Estimated by a model fitted to DFT

When an In substitutional on Ga complexed with a Li substitutional on Ga (InGa–LiGa) in monoclinic Ga2O3 is calculated with estimated HSE06 hybrid DFT (remark: shallow levels aren't counted), the (0/−1) level relative to the valence band maximum is 1.36 eV.

When Na on Hf's site next to interstitial O in HfO2 (Pca21) is calculated with surrogate HSE06 hybrid DFT (remark: shallow levels aren't counted), the (+1/0) level relative to the valence band maximum is 1.15 eV.

We ran ML-HSE06 hybrid DFT on a Be substitutional on Zn complexed with an interstitial N atom (Be_{Zn}–N_{i}) in ZnO (remark: shallow levels aren't counted) and found that its (+2/+1) level relative to the valence band maximum is 0.69 eV.

We ran surrogate HSE06 hybrid DFT on a Be substitutional on Si complexed with a Hf substitutional on Si (BeSi–HfSi) in Si2N2O (Cmc2_1, orthorhombic) (remark: shallow levels aren't counted) and found that its (−1/−2) level relative to the valence band maximum is 1.91 eV.

When Ag on a lattice site complexed with Bi on a lattice site (AgSi–BiSi) in Si is calculated with ML-estimated HSE06 hybrid DFT (remark: shallow levels aren't counted), the (+1/0) level relative to the valence band maximum is 0.33 eV.

When Al on Mo's site next to interstitial S in 2H-MoS2 (P63/mmc) is calculated with ML-predicted HSE06 hybrid DFT (remark: shallow levels aren't counted), the (−2/−3) level relative to the valence band maximum is 1.4 eV.

We ran estimated HSE06 hybrid DFT on Mg on Ge's site next to Mg on Ge's site in zinc-blende SiGe (F-43m) (an ordered alloy) (remark: shallow levels aren't counted) and found that its (−2/−4) level relative to the valence band maximum is 1.07 eV.

We ran ML-HSE06 hybrid DFT on an I substitutional on C complexed with a Te substitutional on Si (IC–TeSi) in 4H-SiC (remark: shallow levels aren't counted) and found that its (+5/+3) level relative to the valence band maximum is 0.69 eV.